| Compound | Symmetry | Functional | Remark | Predicted bandgap energy [eV] |
|---|---|---|---|---|
| Th3Co3Sb4 | I-43d | ML-hybrid DFT (HSE06) | - | 0.26 |
| Sc6MnZnTc | Immm | ML-hybrid DFT (HSE06) | - | 0.00 |
| KBiO(SO4) | P1 | ML-hybrid DFT (HSE06) | - | 4.65 |
| PrMoO4Br | P-1 | ML-G0W0 with spin-orbit coupling | 4f levels left out | 4.27 |
| Sr2Au7Sn | P-4m2 | ML-hybrid DFT (HSE06) | - | 0.00 |
| C7H12N4O3S | P2_1 | ML-hybrid DFT (HSE06) | - | 4.77 |
| YPdPt2Si2 | P-3m1 | ML-hybrid DFT (HSE06) | - | 0.00 |
| CrSi6Mo2N12 | R3m | ML-hybrid DFT (HSE06) | - | 2.07 |
| ZnIn2Se2S2 | P1 | ML-hybrid DFT (HSE06) | - | 2.20 |
| Rb2Li4Ca3O9 | I4/mmm | ML-G0W0 with spin-orbit coupling | - | 5.42 |
| Pm30SnN30S | R-3 | ML-HSEsol | 4f levels left out | 0.51 |
| YVO4 (yttrium orthovanadate) | P2/c | ML-GW (G0W0@r²SCAN) | - | 3.93 |
| AgZn26Se26At | R3m | ML-HSEsol | - | 1.78 |
| Cs4Al3Cu6Te13PtAu3 | P-1 | ML-hybrid DFT (HSE06) | - | 0.95 |
| Na3Lu2SbS6 | Pca2_1 | ML-hybrid DFT (HSE06) | - | 2.20 |
| PbHg7Zn8Se16 | P1 | ML-GW (G0W0@r²SCAN) | - | 0.91 |
| Si2Ge3Mo10S20 | P1 | ML-hybrid DFT (HSE06) | - | 1.45 |
| MgAlSbS | Pca21 | ML-HSE06+D3 | - | 2.35 |
| K3Sc(PO4)2 | P-3 | ML-hybrid DFT (HSE06) | - | 6.41 |
| NaCsPaBr6 | P-31c | ML-hybrid DFT (HSE06) | - | 3.39 |
| Cs2Rb3Al5Zn5As10 | Pnma | an ML model of an optimally tuned hybrid with spin-orbit coupling | - | 1.72 |
| Rb4Mn2Sn3Ru3O16 | P2_1/c | ML-hybrid DFT (HSE06) | - | 1.74 |
| Ge2TeCSe6 | P4/nmm | ML-hybrid DFT (HSE06) | - | 0.36 |
| PbCuHgSnSe4 | I-4 | ML-HSEsol | - | 0.00 |
| AgBiS2 (silver bismuth sulfide) | P2_1/c | ML-hybrid DFT (HSE06) | - | 1.63 |
| Ba12SrZn2Ge3Sb14 | Pnma | ML-hybrid DFT (HSE06) | - | 0.56 |
| Y4SiAuAs2 | C2/m | ML-hybrid DFT (HSE06) | - | 0.00 |
| Ba8Sr3LaZn8As16 | C2/m | an ML model of an optimally tuned hybrid with spin-orbit coupling | - | 0.53 |
| TlSr3O(OH)4F3 | P21 | ML-HSE06+D3 | - | 3.92 |
| K2CN2 | C2/m | ML-DD-r²SCANH | - | 6.41 |
| Y5S7 | C2/m | ML-hybrid DFT (HSE06) | - | 0.00 |
| BaSrAs6 | Cm | ML-hybrid DFT (HSE06) | - | 0.00 |